To the reader: each result here is what a machine-learned model estimates the named functional would give, not a calculation or measurement. Some random noise has been added.

For the 1NN complex of a vacancy left by a missing O atom with a single Ag atom replacing Hf in polar orthorhombic HfO2 (remark: all defects neutral), the binding energy expected from surrogate HSE06 is 6.33 eV.
Based on surrogate r2SCAN, the solute segregation energy (energy with the dopant at its preferred interface site less that with it in the semiconductor) for one Nb atom in an interstitial position located at the Si(110)/Ti3Rh5 (relaxed from COD 1523696) boundary (remark: an idealized interface) is estimated at -1.96 eV.
Method: surrogate r2SCAN; property: segregation energy (final minus initial energy as the dopant leaves the semiconductor interior for the best interface site); structure: ZrPt3 on SiGe(110) with Li at an interstitial site at the interface (remark: an idealized interface); value: -1.3 eV.
Surrogate r2SCAN puts the solute segregation energy (energy with the dopant at its preferred interface site less that with it in the semiconductor) for a single Zn interstitial sitting between the amorphous SiO2 film and the Si(001) surface (remark: an idealized interface; a learned potential made the glass) at -0.6 eV.
Applied to substitutional Ca on the Al site directly beside the Hf interstitial in AlAs (F-43m), surrogate HSE06 gives the pair binding energy (energy of the isolated neutral defects minus that of the neutral pair) as 2.8 eV.
Surrogate HSE06 predicts the total association energy (energy released when the vacancy and all dopants come together, all species neutral) for a vacant site bordered by one Be and three C in substitutional positions in germanium to be about 1.0 eV.
The surrogate r2SCAN+rVV10 number for the relaxed adhesion energy (work per area to split the interface, minimized over which surface keeps the impurity) of the Al(111)/Ti-ended aluminium diboride-type TiB2(0001) interface with B at 1/3 monolayer coverage (remark: this method has passed no lab check, and failed one on pairs that react) is 3.58 J/m².
Modelling the defect in germanium made by adding interstitial C to the vacancy-dopant cluster N3V with surrogate HSE06, one finds that the incremental binding energy (separate cluster and interstitial minus the combined complex, all neutral) is 3.45 eV.
Surrogate HSE06 | Sc at a site normally held by In next to the Ru_In substitutional defect in InP (F-43m) | pair binding strength (energy by which the neutral pair lies below its separate neutral constituents) | about -0.3 eV
According to surrogate HSE06, the neutral complex binding energy for a single Ti interstitial in the first coordination shell of an extra B atom between lattice sites in silicon equals 2.0 eV.
The surrogate r2SCAN functional places the solute segregation energy (energy with the dopant at its preferred interface site less that with it in the semiconductor) for one Fe atom in an interstitial position at the interface that Si(111) forms with W5Si3 (remark: an idealized interface) at about -2.6 eV.
In the case of the nearest-neighbour configuration of substitutional Co on the Ga site and Se on the N sublattice in GaN (P63mc), the complex binding energy (sum of the two neutral formation energies minus that of the neutral pair) from surrogate HSE06 is 2.2 eV.
System: In at a site normally held by Si at the interface between amorphous HfTiO4 and Si(001) (remark: an idealized interface; a learned potential made the glass); functional: surrogate r2SCAN; interfacial segregation energy (energy at the preferred interface site, taking the semiconductor interior as zero): about 0.0 eV.
Method: surrogate r2SCAN; property: segregation energy (minimum dopant energy over interface sites minus its energy within the semiconductor); structure: one Au atom in an interstitial position sitting between the Zn film and the SiGe(001) surface (remark: an idealized interface); value: -3.0 eV.
When Ni(111) on monoclinic tungsten trioxide-type WO3(010) with 5.4e14 atoms/cm² of Mg where the two meet (remark: not checked against measurements) is treated with surrogate r2SCAN, the relaxed separation work (lower of the values for leaving the impurity on the film or on the substrate) is 1.23 J/m2.
In the surrogate r2SCAN+rVV10 description of Sb(0001) bonded to Si-ended W5Si3(110) (W5Si3 structure) with 8.2 atoms/nm² of F in between (remark: this method has passed no lab check, and failed one on pairs that react), the work of separation after relaxation is 0.6 J/m².
